Surrogate-model predictions

YPd3 (110) on a Mg2NF (001) substrate / ML-r2SCAN+rVV10 (remark: this method failed a lab check: work of separation) / work of separation 1.78 J/m²
CoSn (10-10) on a Tc (10-10) substrate / ML-r2SCAN+rVV10 / work of separation 4.26 J/m²
Pd (001)/LaGaO3 (100) (orthorhombic perovskite structure) / ML-r2SCAN+rVV10 (remark: this method failed a lab check: a work of adhesion's change between two substrates) / work of separation 1.56 J/m²
RhTe (10-10) on a Li3Sb (110) substrate / ML-r2SCAN+rVV10 (remark: this method failed a lab check: work of separation) / work of separation 0.77 J/m²
P2/c MgWO4(110) on R-3c InBO3(10-14) / ML-r2SCAN+rVV10 / work of separation 1.58 J/m²
Zr (0001)/ThO2 (111) (fluorite structure) / ML-r2SCAN+rVV10 (remark: this method failed a lab check: a work of adhesion's change between two substrates) / work of separation 1.66 J/m²
ScSi (010) on an YOF (0001) substrate / ML-r2SCAN+rVV10 (remark: this method failed a lab check: work of separation) / work of separation 0.68 J/m²
tetragonal ZrO2 (100) on a Sb2Te3 (0001) substrate / ML-r2SCAN+rVV10 / work of separation 0.48 J/m²
Ag (111) on a HgIn (01-12) substrate / ML-r2SCAN+rVV10 / work of separation 1.53 J/m²
Pt (111) on a hexagonal MoS2 (0001) substrate / ML-r2SCAN+rVV10 (remark: this method failed a lab check: work of separation) / work of separation 1.16 J/m²
RuO2 (100) on a Nb5B6 (010) substrate / ML-r2SCAN+rVV10 / work of separation 4.99 J/m²
Ag(111) on PtSi(210) (MnP structure) / ML-r2SCAN+rVV10 (remark: this method has passed no lab check, and failed one on pairs that react) / work of separation 1.96 J/m²
C2/m Pt3Si(11-1) on Fm-3m Co2MnGa(110) / ML-r2SCAN+rVV10 / work of separation 3.81 J/m²
Sr3GeO (100) on a cubic PbTiO3 (110) substrate / ML-r2SCAN+rVV10 / work of separation 1.4 J/m²
PtAl (100) on a La4Ti3O12 (10-14) substrate / ML-r2SCAN+rVV10 (remark: this method failed a lab check: work of separation) / work of separation 1.23 J/m²
ZrS2 (0001) on a K2S (111) substrate / ML-r2SCAN+rVV10 / work of separation 0.27 J/m²